Estimated by a model fitted to DFT

When vacancy-mediated tellurium diffusion on the selenium sublattice in zinc-blende ZnSe (+2 charge state) is calculated with ML-estimated r²SCAN, the migration barrier is 1.71 eV.
We ran surrogate r²SCAN on migration of the carbon interstitial in garnet YAG (neutral) and found that its migration barrier is 1.47 eV.